crystal; theory; remark; density [g/cm³]
Ti₆₂Al₂₄Ta₁₄ glass (at.%); ML-r2SCAN; a learned potential made the glass; 6.0
amorphous Si52Y29Al19 oxide; ML-r2SCAN+rVV10; a learned potential made the glass; 3.4
amorphous (Ta₂O₅)₀.₆₃₂(HfO₂)₀.₂₉₁(Sc₂O₃)₀.₀₇₇; ML-r2SCAN+rVV10; a learned potential made the glass; 7.7
amorphous Hf63Ba24Ti13 oxide; ML-r2SCAN+rVV10; a learned potential made the glass; 7.5
amorphous (HfO₂)₀.₆₂₂(TiO₂)₀.₂₆₇(Ta₂O₅)₀.₁₁₁; ML-r2SCAN+rVV10; a learned potential made the glass; 7.9
amorphous (Ta₂O₅)₀.₅₂₇(SiO₂)₀.₂₇₅(HfO₂)₀.₁₉₈; ML-r2SCAN+rVV10; a learned potential made the glass; 6.7
amorphous (HfO₂)₀.₇₈₈(P₂O₅)₀.₁₈₈(In₂O₃)₀.₀₂₄; ML-r2SCAN+rVV10; a learned potential made the glass; 6.7
amorphous Te48Ni35Mo17 oxide; ML-r2SCAN+rVV10; a learned potential made the glass; 5.4
Zr₅₅Nb₁₁B₃₄ glass (at.%); ML-r2SCAN; a learned potential made the glass; 6.3
amorphous (Ga₂O₃)₀.₄₉₆(In₂O₃)₀.₁₇₄(ZnO)₀.₂₆₁(Al₂O₃)₀.₀₇; ML-r2SCAN+rVV10; a learned potential made the glass; 5.5
amorphous (Ta₂O₅)₀.₅₉₅(SiO₂)₀.₂₇₆(Bi₂O₃)₀.₁₂₉; ML-r2SCAN+rVV10; a learned potential made the glass; 6.9
amorphous Si₀.₈₂Mg₀.₁₈O₀.₉₁N₀.₆₁; ML-r2SCAN+rVV10; a learned potential made the glass; 2.7
amorphous Nb₂O₅–Ta₂O₅ (87 mol% Nb₂O₅, 13 mol% Ta₂O₅); ML-r2SCAN+rVV10; a learned potential made the glass; 4.5
amorphous Ti93Sb7 oxynitride with 50% N; ML-r2SCAN+rVV10; a learned potential made the glass; 4.4
amorphous Ga₂₃Ge₁₀Se₆₇ (at.%); ML-r2SCAN+rVV10; a learned potential made the glass; 4.5
Fe₆₆Ni₁₈Co₁₃Si₃ glass (at.%); ML-r2SCAN; a learned potential made the glass; 7.9